crystal	space group	case	theory	remark	result
rubidium nickel gold oxide Rb₂NiAuO₄	Amm2, no. 38	(113) slab	an ML model of the study of adsorption in HSE06+D4 (starting from r²SCAN's structures)	-	HSE06+D4 adsorption energy of hydrogen -1.6 eV
Ti9Mn8Nb6Ni4O45	C2	-	ML-r2SCAN	-	r2SCAN high-frequency relative permittivity 5.7
SrPdPtTlIn	P4/nmm	(201) surface	ML-r2SCAN	-	work function φ 3.5 eV
BaFe₂GeN₂	P2₁/m, no. 11	-	ML-r²SCAN, quasi-harmonic to first order	-	average linear CTE at 300 K (r2SCAN) 10 ppm/°C
amorphous SiSrCaOx (Si:Sr:Ca = 61:32:7)	-	-	ML-r²SCAN+rVV10	a learned potential made the glass	modulus of elasticity 64 GPa
gallium aluminum oxide GaAl₇O₁₂	R-3, no. 148	point defect Na_Ga	an ML model of the study of a defect (r²SCAN, against HSE06's band edges, with one trapped carrier's self-interaction removed)	further charges may be stable	formation energy of the defect with the Fermi level at mid-gap, under growth conditions that favour it 0.9 eV
OsSb2O7	Pc	-	ML-PBEsol+U	without LO-TO splitting	maximum zone-center phonon frequency (no LO-TO splitting) 821 cm⁻¹
amorphous Bi-Zn-W-Al-O-N (cation ratio Bi:Zn:W:Al = 51:36:11:2, N/(N+O) = 0.5)	-	-	ML-r2SCAN	a learned potential made the glass	low-frequency dielectric constant 24
Re2MnCa3Ga2	P-3m1	-	ML-r2SCAN	-	bare plasma frequency ωpl 2.8 eV
bismuth indium sulfide BiInS₃	Pnma, no. 62	point defect Pb_Bi	ML-HSE06	further charges may be stable	(+/0) CTL above the VBM 0.5 eV
CaMg₂Ge₄PbO₁₂	P2₁, no. 4	-	ML-r2SCAN	-	formation energy -2.2 eV/atom
Rb₂Ce₂UGa₃S₁₀	P-1, no. 2	-	ML-r²SCAN+rVV10	-	elastic shear modulus 17 GPa
In₂GaAlSiTe₄	P1, no. 1	-	ML-r²SCAN+rVV10	-	lattice contribution to the thermal conductivity at 300 K (directional average, single isotope per element, r2SCAN + BTE) 5 W/m-K
titanium silicide TiSi₂	Fm-3m, no. 225	(210) slab	ML-RPBE	-	DFT (RPBE) adsorption energy for N* -0.9 eV
Hf₃Zr₃Ga₄Ag₂Au₂	C2/m, no. 12	-	ML-r2SCAN	-	bare plasma frequency ωpl 2.6 eV
Na₂Hg₂Ag intermetallic	C2/m, no. 12	(010) slab	ML-r2SCAN	-	surface formation energy 0.4 J/m2
Si₁₋ₓGeₓ (x = 0.1875)/Sb heterojunction on a (001) Si₀.₇₅Ge₀.₂₅ substrate	-	-	ML-HSE06+SOC	this method failed a lab check	VBO (Si₀.₈₁₂₅Ge₀.₁₈₇₅ relative to Sb) -1.1 eV
cesium chromium hydride Cs₂CrH₅	P4/mmm, no. 123	-	ML-r2SCAN	-	hole effective mass mp* 15 m_0
TiSe₂/monolayer Sb₂Te₃ contact	-	-	ML-r²SCAN+rVV10 with HSE06 band edges	this method failed a lab check	electron Schottky barrier 0.5 eV
amorphous Ge–As–Sb–Te (43 at.% Ge, 18 at.% As, 4 at.% Sb and 35 at.% Te)	-	-	ML-r²SCAN+rVV10	a learned potential made the glass	volumetric mass density 5.4 g/cm3
Ga3AlSb4	P-43m	Sb on Al's site, in the growth that favours it most	ML-r²SCAN with HSE06 band edges	further charges may be stable	E_form (EF at midgap) 1.5 eV
iron gallium germanide FeGa₂Ge	Cmcm, no. 63	(130) slab	ML-r2SCAN	-	work function φ 4.4 eV
strontium rhodium platinum germanide Sr₂RhPtGe₂	P-4m2, no. 115	-	ML-r²SCAN+rVV10	-	bare plasma frequency ωpl 3.5 eV
SrFe₄Si₅O₁₇	P2₁/m, no. 11	-	ML-r²SCAN0	without LO-TO splitting	maximum zone-center phonon frequency (no LO-TO splitting) 1169 cm⁻¹
chromium rhodium oxide CrRh₂O₆	P-31m, no. 162	-	ML-r2SCAN	-	bare plasma frequency ωpl 2.0 eV
Ga₄Sb₃As	I-42m, no. 121	point defect Auᵢ	an ML model of the study of a defect (r²SCAN+rVV10, against HSE06's band edges)	further charges may be stable	formation energy of the defect with the Fermi level at mid-gap, under growth conditions that favour it 1.6 eV
Nb₃W₄Mo intermetallic	P4/mmm, no. 123	(103) slab	ML-PBEsol	-	work function φ 4.3 eV
Fe₂(PO₄)(OH)₃	P2₁2₁2₁, no. 19	-	ML-r2SCAN	-	average electron effective mass 20 m_0
Mg₄In₈Sn₃Rh₃ intermetallic	Immm, no. 71	-	ML-r2SCAN	-	estimated band-gap energy 0.0 eV
amorphous ZrHfLaOx (Zr:Hf:La = 45:34:21)	-	-	ML-r²SCAN with HSE06's shift	a learned potential made the glass; this method failed a lab check	estimated optical band gap (Tauc) 5.3 eV
Ta₃Co₈Al intermetallic	P3m1, no. 156	(01-11) slab	ML-RPBE	-	DFT (RPBE) adsorption energy for S* -2.6 eV
NdS (100) [Fm-3m]/HfZrO₄ (102) [P2₁] [ferroelectric hafnia (210)] interface	-	-	ML-r²SCAN+rVV10 with HSE06 band edges	this method failed a lab check; 4f levels left out	electron Schottky barrier 0.9 eV